Estimates, from a fitted model

Each compound, then its ML-estimated volume per atom [Å^3]
Nd2Mn3Ag9As7: 19.31
CrSc3N4: 10.64
Ru2ZnO6: 10.64
CsH10C5S2AsO2: 13.21
Al0.2Ga0.8: 18.65
Sr1.2Zn0.8ScNbSe6: 24.7
LaCsO2: 21.2
Ce2Cu15Ru3: 13.89